* Zr5LiBi (I4/mmm): ML-r²SCAN predicted bandgap 0.0 eV
* La3O4(NO3) (Cmmm): ML-r²SCAN predicted bandgap 1.9 eV